| formula | symmetry | theory | remark | predicted absorption edge offset above E$_{g}$ [eV] |
|---|---|---|---|---|
| CsBa2I5 | P21/c | ML-r2SCAN shifted to the HSE06 gap with spin–orbit coupling | - | 0.264 |
| NiAgAuS$_{5}$ | No. 150 | ML-r2SCAN shifted to the HSE06 gap | - | 0.357 |
| MgSnAsP | Cc | ML-r2SCAN shifted to the HSE06 gap | - | 0.102 |
| Ni$_{2}$CoO$_{2}$(CrO$_{3}$) | No. 55 | ML-r2SCAN+U shifted to the HSE06 gap | - | 0.197 |
| Bi$_{8}$H$_{12}$Ag$_{2}$FeGa$_{4}$O$_{2}$S$_{2}$ | No. 14 | ML-r2SCAN+rVV10 shifted to the HSE06 gap | - | 0.376 |
| ZnMn$_{3}$(Nb$_{2}$O$_{7}$)$_{2}$ | No. 14 | ML-r2SCAN+U shifted to the HSE06 gap | - | 0.163 |
| Ta$_{6}$In$_{3}$Sn$_{3}$P$_{4}$Ir$_{2}$Rh$_{6}$ | No. 9 | ML-r2SCAN shifted to the HSE06 gap | - | 0.318 |
| cesium dichlorobromide | No. 188 | ML-r2SCAN+rVV10 shifted to the HSE06 gap | - | 0.301 |
| S31H24P9O | P1 | ML-r2SCAN+rVV10 shifted to the HSE06 gap | - | 0.112 |
| C$_{12}$H$_{15}$Sr$_{3}$O$_{4}$ | No. 1 | ML-r2SCAN+rVV10 shifted to the HSE06 gap | - | 0.102 |
| Sr2Ag2TeSeF2 | P4mm | ML-r2SCAN shifted to the HSE06 gap | - | 0.050 |
| C$_{16}$H$_{13}$BrO$_{4}$ | No. 2 | ML-r2SCAN+rVV10 shifted to the HSE06 gap | - | 0.045 |
| CaBi2O4 | Cm | ML-r2SCAN shifted to the HSE06 gap with spin–orbit coupling | - | 0.292 |
| LaHSe | P-6m2 | ML-r2SCAN+rVV10 shifted to the HSE06 gap | - | 0.318 |
| C$_{26}$H$_{38}$N$_{6}$Ni | No. 12 | ML-r2SCAN+rVV10 shifted to the HSE06 gap | - | 0.452 |
| C$_{10}$H$_{10}$Cl$_{2}$N$_{2}$S$_{2}$Zn | No. 15 | ML-r2SCAN+rVV10 shifted to the HSE06 gap | - | 0.070 |
| YBi3V4O16 | C222 | ML-r2SCAN shifted to the HSE06 gap | - | 0.170 |
| Cs$_{4}$Zr$_{2}$AlF$_{15}$ | No. 8 | ML-r2SCAN shifted to the HSE06 gap | - | 0.103 |
| Rb$_{2}$PbUS$_{4}$ | No. 10 | ML-r2SCAN+rVV10 shifted to the HSE06 gap | - | 0.404 |
| Sr$_{3}$CaTiWO$_{9}$ | No. 186 | ML-r2SCAN shifted to the HSE06 gap | - | 0.282 |
| C$_{15}$H$_{10}$BBrF$_{2}$N$_{2}$ | No. 2 | ML-r2SCAN+rVV10 shifted to the HSE06 gap | - | 0.033 |
| AuCrP$_{2}$S$_{6}$ | No. 14 | ML-r2SCAN+rVV10 shifted to the HSE06 gap | - | 0.114 |
| TlHo(BO$_{3}$)$_{2}$ | No. 58 | ML-r2SCAN shifted to the HSE06 gap | 4f levels left out | 0.616 |
| UCr₂Se₆ | No. 162 | ML-r2SCAN+U shifted to the HSE06 gap | - | 0.227 |